Estimates, from a fitted model

Columns: ML-estimated highest phonon frequency [meV]; ML-estimated formation enthalpy [eV/atom]
I2Yb = 16.0 -1.75
CdCs5H11Sn = 192 -0.24
B6CaFe2Nb2Si2 = 95.0 -0.58
NiS1.14Se0.86 = 52.7 -0.40
Ca2CoCrO6 = 95.6 -2.40
Ni3MoO5 = 87.6 -1.54
InHgF6 = 68.5 -2.10
Br12ReTe2 = 33.8 -0.40